Machine-learning estimates for possibly hypothetical materials (not first-principles results).

Crystal; Symmetry; System; Method; Remark; Result
Ra4Sc7B21SeS45; Pm; at 300 K; ML-r2SCAN+rVV10; -; lattice contribution to thermal conductivity in the isotopically pure limit 1.6 W/(m·K)
Ca3BeZnSn2N6; I-4; -; ML-DFT (r2SCAN); -; modulus of elasticity in shear 44 GPa
amorphous Sb28Se72; -; -; ML-r2SCAN+D3; a learned potential made the glass; estimated bandgap without tail states 1.0 eV
glassy S33Te56W11; -; -; ML-r2SCAN+rVV10; a learned potential made the glass; per-atom formation energy 0.0 eV per atom
DyNi4Mg; F-43m; -; ML-DFT (r2SCAN); -; bulk modulus 140 GPa
Nb(110)/SrSnO3(001) (orthorhombic perovskite structure) interface; -; -; ML-r2SCAN+rVV10 with HSE06 band edges; -; barrier height Φ_Bn -0.2 eV
Fe6Rh5Pd; P-3c1; -; ML-DFT (r2SCAN); -; bulk modulus 203 GPa
C10H12FPO2; P21; -; ML-r2SCAN+rVV10; -; estimated electronic band gap 4.2 eV
In0.0625Al0.3125Ga0.625N/InxGa1−xN (x = 0.25) heterojunction grown on GaN(10−10); -; -; ML-HSE06 with spin–orbit coupling; this method failed a lab check; E_c(In0.25Ga0.75N) - E_c(In0.0625Al0.3125Ga0.625N) -0.7 eV
cubic CdSe(110) on a SrTiO3(100) substrate, fit 3; -; -; ML-r2SCAN+rVV10 with HSE06 band edges; -; E_v(CdSe) - E_v(SrTiO3) 1.8 eV
Ba2MgO2Cl2; I4/mmm; -; ML-r2SCANh; without LO-TO splitting; highest optical phonon frequency at Γ 452 1/cm
CuZn(110) on LaScO3(010) (orthorhombic perovskite structure); -; -; ML-r2SCAN+rVV10 with HSE06 band edges; -; barrier height Φ_Bn 3.0 eV
Al0.75Ga0.25Sb/Zn0.25Cd0.4375Mg0.3125Se on InP(001); -; -; ML-HSE06 with spin–orbit coupling; this method failed a lab check; E_c(Zn0.25Cd0.4375Mg0.3125Se) - E_c(Al0.75Ga0.25Sb) -0.6 eV
NiNaPd; Amm2; -; ML-DFT (r2SCAN); -; ħω_p 3.8 eV
tin(IV) fluoride; I4/mmm; Bi dopant on a Sn site; ML-hybrid DFT (HSE06); further charges may be stable; (0/−1) CTL above the VBM 2.8 eV
Rb2NaSn2AuO6; Cmcm; -; ML-r2SCAN and r2SCAN+rVV10; -; high-frequency dielectric constant ε_∞ 3.7